ML estimates for real and hypothetical materials (not simulated directly)

Task: estimate the ML-r2SCAN+rVV10 with HSE06 band edges result for the Pd(111)/Ta$_3$N$_5$(110) interface.
Answer: electron Schottky barrier 0.8 eV

Q: What does ML-r2SCAN+rVV10 with HSE06 band edges give for TaSi$_2$(10-10) (P6$_4$22) deposited on MgGeP$_2$(100) (I-42d) (remark: this method failed a lab check)?
A: The electron Schottky barrier is 1.1 eV.

Task: estimate the ML-r2SCAN+rVV10 with HSE06 band edges result for C2/m In2Si2O7(010) on I-42d ZnSiAs2(101).
Answer: valence band offset (film relative to the substrate) -3.1 eV

Q: What does ML-HSE06 with spin–orbit coupling give for In0.25Al0.75As/GaP on InP(001) (remark: this method failed a lab check)?
A: The valence band offset (first layer relative to the second layer) is -0.3 eV.

Task: estimate the ML-r2SCAN+rVV10 result for Ge7 K1 Na7 Pb8 Sb1 (P1, No. 1).
Answer: average electron effective mass 0.5 m0

Q: What does ML-r2SCAN give for Co1 Si2 Sn2 (C2/m, No. 12)?
A: The ħω_p is 4.5 eV.

Q: What does ML-DD-r2SCANH with spin-orbit coupling give for PbBeI6 (P-3m1)?
A: The estimated band gap is 1.6 eV.

Task: estimate the ML model of the study of adsorption in HSE06 (starting from r2SCAN's structures) result for the (121) Bi1 La1 O3 surface (Pnma, No. 62).
Answer: E$_{ads}$(F) from HSE06 0.5 eV

Q: What does ML-r2SCAN give for Bi1 In14 Sb1 (Amm2, No. 38)?
A: The formation enthalpy is 0.0 eV/atom.

Task: estimate the ML-r2SCAN+rVV10 with HSE06 band edges result for LaRu$_2$(110) (Fd-3m) deposited on SiO$_2$(101) (P4$_1$2$_1$2) (remark: this method failed a lab check).
Answer: electron Schottky barrier 2.4 eV

Q: What does ML-HSE06 give for amorphous silicon titanium lanthanum oxynitride (Ti/(Si+Ti+La) = 0.18, La/(Si+Ti+La) = 0.11, N/(N+O) = 0.34) (remark: a learned potential made the glass)?
A: The estimated band gap E$_g$ including band-tail states is 3.3 eV.

Q: What does ML-r2SCAN+rVV10 with HSE06 band edges give for single-layer PdSe$_2$ in contact with Pb(110) (remark: this method failed a lab check)?
A: The electron Schottky barrier is 0.7 eV.